In0.125Al0.375Ga0.5As0.125P0.875/AlxGa1−xP (x = 0.375) interface (substrate: Al0.1875Ga0.8125P(001)) by ML-HSE06+SOC (remark: this method failed a lab check) => hole barrier from the first layer into the second 0.2 eV
MnV2O6 (space group P-1) by ML-r²SCAN+U and HSE06 => electronic permittivity 5.2
amorphous germanium-tellurium-sulfur (31 at.% Ge, 52 at.% Te and 17 at.% S) by ML-HSE06 hybrid DFT (remark: a learned potential made the glass) => predicted gap without tail states 1.4 eV
Tl2InHg2Br6Cl3 (space group P2_1/m) by ML-r²SCAN+rVV10 (remark: without LO-TO splitting) => top optical phonon 288 cm⁻¹
MgBe2P2 (space group P-3m1), (01-11) surface by ML-r2SCAN meta-GGA => surface energy 0.6 J/m²
amorphous arsenic-tellurium (36 at.% As and 64 at.% Te) by ML-HSE06 hybrid DFT (remark: a learned potential made the glass) => predicted gap without tail states 1.3 eV
monolayer BiOBr on RhTe2 by ML-r²SCAN+rVV10 with HSE06 band edges (remark: this method failed a lab check) => electron barrier 0.2 eV
YInN2 (space group P3m1) by ML-HSE06 hybrid DFT => predicted band gap 2.0 eV
Sr2Ba(PO4)2 (space group R-3m) by ML-r2SCAN meta-GGA => mean electron mass 1.1 electron masses
Ca2PtO3 (space group Cm) by ML-HSE06 hybrid DFT => predicted band gap 2.5 eV
Ca5Nb4O15 (space group P-3c1), calcium vacancy hopping, ion charge: 2, path: the easiest by ML-r²SCAN on a learned potential's paths => migration barrier 0.8 eV
C14H13NOS (space group P21) by ML-r²SCAN+rVV10 => hole mass 9 m_e
amorphous tantalum-germanium-selenium (9 at.% Ta, 27 at.% Ge and 64 at.% Se) by ML-r²SCAN with HSE06's shift (remark: a learned potential made the glass; this method failed a lab check) => predicted Tauc gap 1.6 eV
Y3Ir2 (space group R-3), (10-11) surface by ML-RPBE => adsorption energy of N by RPBE -1.1 eV
I-42d CuGaS2(110) on I-42d AgGaS2(110), fit 4 by ML-r²SCAN+rVV10 (remark: this method failed a lab check) => work of separation 1.1 J/m²
MoSn16V15Si31As (space group P1) by ML-r2SCAN meta-GGA => energy of formation -0.1 eV per atom
amorphous iron-cobalt-sodium-boron (60 at.% Fe, 13 at.% Co, 13 at.% Na and 14 at.% B) by ML-r2SCAN meta-GGA (remark: a learned potential made the glass) => formation energy 0.2 eV/atom
Ti10OsSb5 (space group I422), (210) surface by ML-r2SCAN meta-GGA => work function 4.0 eV
Cs2Sc2Te3S (space group P3m1), (Te_Cs + Cs_Te) defect complex, charge: 0 by ML-r2SCAN meta-GGA => energy to exchange two nearby atoms 3.6 eV
La2ScAlO6 (space group R-3) by ML-r2SCAN meta-GGA (remark: without LO-TO splitting) => top optical phonon 737 cm⁻¹
InxGa1−xAs (x = 0.3125)/ZnS1−xTex (x = 0.6875) interface (substrate: GaP0.75Sb0.25(001)) by ML-HSE06+SOC (remark: this method failed a lab check) => hole barrier from the first layer into the second 0.1 eV
Pb (111)/monolayer PdSe2 by ML-r²SCAN+rVV10 => unrelaxed work of separation 0.5 J/m²
Ta3BeGa3Te4Se3 (space group C2), tantalum vacancy (V_Ta) by ML-HSE06 hybrid DFT (remark: further charges may be stable) => transition level above valence band (0/-1) 0.4 eV
Ba solute in Al at 550 K by ML-r2SCAN meta-GGA => free energy of segregation to grain boundaries -2.2 eV